ML-DFT-r2SCAN predicts that Ba3LaRuO6 [R-3c] has an electronic permittivity of 5.04.
ML-r2SCAN+rVV10 predicts that Zn3CaSe4 [P-43m] has a formation energy of -1.05 eV/atom.
ML-DFT-HSE06 gives Fr6SnBr8 [P-4] a predicted band gap of 3.98 eV.
ML-DD-RSH-CAM gives O vacancy in NaNbO3 [R-3] (remark: further charges may be stable) a transition level above valence band (0/-1) of 5.95 eV.
ML-DFT-r2SCAN gives KLuYSbO6 [C2] a predicted band gap of 3.79 eV.
ML-r2SCAN+rVV10 gives C4H5N9In [R-3c] a hole mass of 8.5 m_e.
ML-r2SCAN+rVV10 predicts that monolayer GeS on Pt(110) has a unrelaxed work of separation of 3.66 J/m².
ML-r2SCAN+rVV10 gives rhombohedral Ti8C5(0001) on tetragonal molybdenum dioxide (100) (remark: this method failed a lab check) a work of separation of 4.75 J/m².
ML-r2SCAN+rVV10 predicts that ZnGa2GeP4 [I-42m] has a formation energy of -0.40 eV/atom.
ML-DFT-r2SCAN predicts that an ordered Ga2Si0.5Ge0.5Se(110) slab [C2] (from the bulk band edges) has an ionization potential of 5.08 eV.
ML-r2SCAN+rVV10 with HSE06 band edges predicts that P6/mmm YSi2(10-10) on I41/amd HfGeO4(110) (remark: this method failed a lab check) has an electron barrier of 1.47 eV.
ML-r2SCAN+rVV10 predicts that YMgGeO4F [C2/c] has a shear modulus of 58 GPa.
ML-r2SCAN+rVV10 with HSE06 band edges gives AgMg(110) on magnesium orthosilicate (100) an electron barrier of 2.48 eV.
ML-DFT-r2SCAN gives a Lu3BiO6(1-10) slab [P-1] (from the bulk band edges) an ionization potential of 5.18 eV.
an ML model of a dielectric-dependent hybrid+SOC gives β-Al0.5In0.5GaO3/β-(Al0.625Ga0.375)2O3 grown on β-Al0.5In0.25Ga1.25O3(010) (remark: this method failed a lab check) an electron barrier from the first layer into the second of 1.35 eV.
ML-r2SCAN+rVV10 with HSE06 band edges predicts that monolayer bismuth telluride in contact with Td-MoTe2 (remark: this method failed a lab check) has an electron barrier of -0.20 eV.
ML-DFT-r2SCAN gives the interface between Pd3Ta and amorphous hafnium oxide, interfacial oxygen 4.5 nm⁻² (remark: a learned potential made the glass) a unrelaxed work of separation of 3.20 J/m².
ML-DFT-r2SCAN gives U3CrSb5 [P63/mcm] a resistivity at 300 K of 62 μΩ cm.
ML-HSE06+SOC predicts that InGaAs (87.5% In)/InAlAs (68.75% In) grown on InAs0.625P0.375(001) (remark: this method failed a lab check) has a hole barrier from the first layer into the second of 0.14 eV.
ML-r2SCAN+rVV10 predicts that amorphous Si79B14Ca7 oxynitride with 45% N (remark: a learned potential made the glass) has a formation energy of -2.01 eV/atom.
an ML model of a dielectric-dependent hybrid+SOC predicts that K0.5Ag0.5NbO3/LaSc0.5Y0.5O3 grown on NaNbO3(001) (remark: this method failed a lab check) has a hole barrier from the first layer into the second of 0.43 eV.
ML-DFT-r2SCAN predicts that V2Ni2Ag3Pd3Rh2 [R-3m] has a formation energy of -0.11 eV/atom.
ML-r2SCAN+rVV10 predicts that a-SiNbBOx (Si:Nb:B = 52:37:11) (remark: a learned potential made the glass) has a Young's modulus of 55 GPa.
ML-DFT-r2SCAN predicts that a solid solution of cadmium in copper at a temperature of 650 K has a free energy of segregation to grain boundaries of -0.50 eV.
ML-r2SCAN+rVV10 with HSE06 band edges gives I4/mcm Hf2Ge(112) on Fd-3m La2Zr2O7(110) (remark: this method failed a lab check) an electron barrier of 1.34 eV.
ML-r2SCAN+rVV10 with HSE06 band edges predicts that Pd(111) on TiO2-ended SrTiO3(001) (cubic perovskite structure) has an electron barrier of 0.79 eV.
ML-r2SCAN+rVV10 gives NaBrS4 [P4/nbm] a predicted band gap of 1.87 eV.
ML-DFT-r2SCAN predicts that a NaYO2(110) slab [Pna21] (from the bulk band edges) has an ionization potential of 4.64 eV.
ML-DFT-r2SCAN predicts that amorphous Y58Zr42 oxide (remark: a learned potential made the glass) has a static dielectric constant of 20.8.
ML-DFT-r2SCAN predicts that RuSn2Pd5 [I4/mmm] has a bulk modulus of 176 GPa.
ML-DFT-HSE06 gives an ordered Na3.2Li4.8As2Se(110) slab [C2/c] (from the bulk band edges) an ionization potential of 3.28 eV.
ML-DFT-r2SCAN gives the α-FeSi2–cadmium telluride (001) interface an interface energy of 1.79 J/m².